Learned estimates of DFT results for materials that may not exist (not simulated directly).

compound; symmetry; system; functional; result
Ni3O2Sn(0001) surface; P-6m2, #187; -; ML-RPBE; RPBE-calculated adsorption energy E_ads for COOH -0.62 eV
Hf2MoCu(110) surface; Fm-3m, #225; -; ML-DFT-r2SCAN; adsorption energy E_ads of N at the r2SCAN level -2.70 eV
Ca2PtGe; Amm2; (001) surface; ML-RPBE; adsorption energy of atomic hydrogen at the GGA-RPBE level -0.30 eV
MoNi7(111) surface; Fm-3m, #225; -; an ML model of the study of adsorption in HSE06+D4 (starting from r²SCAN+rVV10's structures); sulfur adsorption energy E_ads at the HSE06-D4 level -2.53 eV
Zr2MoTl(110) surface; P4/mmm, #123; -; ML-DFT-r2SCAN; adsorption energy E_ads of N at the r2SCAN level -2.65 eV
Sc3GaO6(11-23) surface; R-3, #148; -; an ML model of the study of adsorption in HSE06 (starting from r²SCAN's structures); HSE06 adsorption energy of H 0.16 eV
Dy2Fe17N3(10-10) surface; R-3m, #166; -; ML-RPBE; RPBE-calculated adsorption energy E_ads for CO -1.82 eV
Sn9Ir2Rh3; P63/mmc; (10-11) surface; ML-DFT-r2SCAN; adsorption energy E_ads of N at the r2SCAN level 0.95 eV
MnFe2TePd4O12(210) surface; Pnnm, #58; -; ML-RPBE; adsorption energy of atomic oxygen at the GGA-RPBE level 2.30 eV
Zr5TiN2; Pmma; (111) surface; ML-DFT-r2SCAN; ΔE_ads(CO) at the r²SCAN level -3.88 eV
SrCaZr6C4N4; R3m; (11-20) surface; an ML model of the study of adsorption in HSE06+D4 (starting from r²SCAN's structures); ΔE_ads(OH) at the HSE06-D4 level -1.86 eV
GdIn5(010) surface; Cmmm, #65; -; ML-DFT-r2SCAN; adsorption energy E_ads of N at the r2SCAN level -0.01 eV
Ba4Mg8Tc8Pt5Rh15(210) surface; P-4m2, #115; -; ML-DFT-r2SCAN; adsorption energy E_ads of H at the r2SCAN level -0.87 eV
Ga4BiO8(20-1) surface; C2/m, #12; -; ML-RPBE; adsorption energy of atomic oxygen at the GGA-RPBE level 3.06 eV
Gd4TiInClO9(11-2) surface; P1, #1; -; ML-DFT-r2SCAN; adsorption energy E_ads of O at the r2SCAN level 1.87 eV
TaFePd6(201) surface; P4/mmm, #123; -; ML-DFT-r2SCAN; adsorption energy E_ads of O at the r2SCAN level -1.21 eV